All results below come from a machine-learned surrogate that estimates what the named method would give; none is a calculation or measurement. Some random noise has been added.

Property: binding energy (separated minus paired, all defects neutral); system: Ge with one Co atom in an interstitial position sitting right next to a substitutional Ta atom; ML-HSE06 value: 1.4 eV.
Using ML-r2SCAN, we find that the relaxed film-substrate work of separation for an overlayer of Au(111) on fluorite-type CeO2(110) with 2.4e14 atoms/cm² of O at the buried interface (remark: not checked against measurements) is 0.64 J/m2.
The short answer is that the ML-r2SCAN+rVV10 relaxed adhesion energy (work per area to split the interface, minimized over which surface keeps the impurity) for Na(110) on rhombohedral perovskite-type LaAlO3(11-20) with F at a coverage of 1.17 ML where the two meet (remark: this method failed a lab check: a work of adhesion's change between two substrates) is 1.14 J/m².
[ML-HSE06] The binding energy for the 1NN complex of the W_i defect with one Cl atom in an interstitial position in germanium (remark: all defects neutral) is -0.1 eV.
Evaluating the interfacial segregation energy for F at an interstitial site in the interfacial region of Ti3Rh5 (relaxed from COD 1523696)/Si(110) (remark: an idealized interface) with ML-r2SCAN gives -1.9 eV.
The ML-r2SCAN prediction for the dopant segregation energy (best interface site relative to the semiconductor interior, negative if the interface is preferred) of the Pt/Si(001) heterointerface hosting one Hf atom in an interstitial position (remark: an idealized interface) is -4.9 eV.
ML-r2SCAN interfacial work of separation for the Ag(111)/C-ended WC(0001) (tungsten carbide structure) boundary decorated with Cl at a coverage of 0.86 ML (remark: not checked against measurements): 0.3 J/m².
Here the binding energy (separated minus paired, all defects neutral) for the In monovacancy in In0.5Ga0.5As, with In and Ga in alternate (001) planes (the real alloy is mostly random) after capturing one Pd atom in an interstitial position is given by ML-HSE06 as about 2.46 eV.
The ML-HSE06 pairwise binding energy for the 1NN complex of the Al interstitial with the Sb_Sn substitutional defect in SnO2 (remark: all defects neutral) is -0.35 eV.
The ML-HSE06 functional places the neutral-pair binding energy (positive when the pair is more stable than its separate neutral parts) for Sn occupying one Mo site next to a single Cu atom replacing Mo in monolayer MoSe2 at 0.9 eV.
The ML-HSE06 value of the pair binding strength (energy by which the neutral pair lies below its separate neutral constituents) for SiGe (F-43m) with Mn substituting for Ge sitting right next to Cr occupying one Si site is about 1.7 eV.
For the first-neighbour pair formed by an empty Si lattice site and substitutional La on the Ge site in SiGe, ordered as zinc blende (the real alloy is random), the pairing energy (isolated neutral defects minus neutral pair, positive if bound) at the ML-HSE06 level of theory is 3.3 eV.
Next is Ni occupying one C site immediately neighbouring Sc at a site normally held by C in C (Fd-3m), where ML-HSE06 puts the pair binding strength (energy by which the neutral pair lies below its separate neutral constituents) at 2.7 eV.
